These calculated values have been blurred a little, so none is exact.

The work per unit area to separate the interface without relaxation for the ZrO2/crystalline HfMoC2 interface, with 4.5 O/nm² at the interface (remark: a learned potential made the glass), according to approximate DFT-r2SCAN, is about 4.28 J/m2.
We report the approximate DFT-HSE06 (+/0) CTL above the VBM for the vacancy–H complex (V_Ge–H_i) in α-quartz germanium dioxide (P3_121, trigonal) (remark: v_Ge–H_i(+1) can rearrange into a lower defect; v_Ge–H_i can rearrange into a lower defect) as about 2.3 eV.
We consider Ba0.5Pb0.5Hf0.25Sn0.75O3/Sr0.5Pb0.5ZrO3 on Ba0.5Pb0.5Hf0.25Sn0.75O3(001) (remark: this method failed a lab check: barrier for electrons), for which the approximate dielectric-dependent hybrid + SOC barrier height for electrons going from the first layer to the second layer is about 0.95 eV.
Evaluating the migration barrier along [2 1 1] for Pt migration by the interstitial mechanism in LiTaO3 (R3c, rhombohedral, charge 0) with approximate DFT-r2SCAN gives 0.70 eV.
The approximate DFT-r2SCAN functional places the intergranular segregation free energy for the vanadium impurity in Ir at T = 850 K at about -0.44 eV.
Result for Au migration by the interstitial mechanism in Si3N4 (P63/m, β-phase, charge +1), approximate DFT-HSE06 level, migration barrier along [0 0 1]: 0.25 eV.
For the B–C complex (BSi–CSi) in 3C-silicon carbide, approximate DFT-r2SCAN gives the binding energy of the complex (isolated defects minus complex) for (B_Si–C_Si)[-] from B_Si[-] + C_Si[0] as 0.4 eV.
The approximate r2SCAN+rVV10 with HSE06 band edges functional places the barrier height for electrons going from the bottom layer to the top layer for WSe2 on antimonene at -0.09 eV.
If you need the impurity energy at the interface relative to the Si interior for an interfacial Mg_Ge or Mg_Si defect in the Ge/Si(111) heterostructure (1.95×10¹⁴ atoms/cm²), approximate DFT-HSE06 gives -0.90 eV.
For the Si–Sr complex (SiHf–SrHf) in monoclinic hafnium oxide (P2_1/c, monoclinic) (remark: the host may rearrange around Si_Hf–Sr_Hf(+1); a lower state of Si_Hf–Sr_Hf(+1) may be missing; the host may rearrange around Sr_Hf(0)), we find the approximate DFT-HSE06 binding energy of the complex (isolated defects minus complex) for (Si_Hf–Sr_Hf)[+] from Si_Hf[+] + Sr_Hf[0] to be 1.78 eV.
Question: For V_La-mediated Sc_La diffusion in hexagonal lanthanum oxide (q=-3), what is the migration barrier within the (0 0 1) plane in approximate DFT-r2SCAN? Answer: 2.05 eV.
The predicted n-SBH change for In_Si at the a-Ti0.50(Si,Ge)0.50/Si0.5Ge0.5 contact (sample 3, plane 2, site 2, neighbours: 2 Ge, 2 Si), using approximate HSE06 + SOC, is 0.16 eV.
For AlAs on (001) GaAs with Sb substitution for As at the interface (1.56×10¹⁴ atoms/cm²), approximate DFT-HSE06 gives the segregation energy from bulk GaAs as about 0.09 eV.
Applied to interstitial chlorine at the interface of Si0.5Ge0.5 grown on (001)-oriented germanium (1.55×10¹⁴ atoms/cm²) (remark: the alloy is an ordered stand-in), approximate DFT-HSE06 gives the segregation energy from bulk Si0.5Ge0.5 as -0.03 eV.
Density functional theory with approximate r2SCAN (Ansatz, unrelaxed) puts the n-SBH change for B in a void of the film (site 1, with 3 Ti and 5 Ge as neighbours) at a contact of amorphous Ti0.50Ge0.50 on Ge, sample 2 at about -0.22 eV.
The approximate DFT-r2SCAN value of the lowest energy found at a separation of 4.61 Å relative to the nearest-neighbor pair (charge state 0) for the Se–W complex (SeS–WMo) in 2H-molybdenum disulfide is about -0.3 eV.
